{"compound": "amorphous As44Te23S33", "method": "ML-r2SCAN+D3", "remark": "a learned potential made the glass", "energy of formation (E_form) [eV atom⁻¹]": 0.02}
{"compound": "BH₄LiO₄", "space_group": "No. 61", "method": "ML-r2SCAN", "electron band mass [m_0]": 0.58}
{"compound": "Cd₇LuPSe₃₁Zn₂₄", "space_group": "No. 160", "method": "ML-HSEsol", "estimated Eg [eV]": 1.93}
{"compound": "OSeZr", "space_group": "No. 198", "method": "ML-r2SCAN", "hole effective mass [m_0]": 0.90}